Approximate values from a learned model for real and hypothetical materials

ML-r2SCAN+rVV10 with HSE06 band edges run on monolayer SnS contacted by graphite (remark: this method failed a lab check) finished: n-type Schottky barrier height = 1.65 eV
ML-r2SCAN+rVV10 with HSE06 band edges run on monolayer SnSe2 contacted by Ag (111) (remark: this method failed a lab check) finished: n-type Schottky barrier height = 0.00 eV
ML-r2SCAN+rVV10 with HSE06 band edges run on monolayer phosphorene contacted by CuZn (110) (remark: this method failed a lab check) finished: n-type Schottky barrier height = 0.46 eV
ML-r2SCAN+rVV10 with HSE06 band edges run on monolayer SnSe on VS2 (remark: this method failed a lab check) finished: n-type Schottky barrier height = 1.51 eV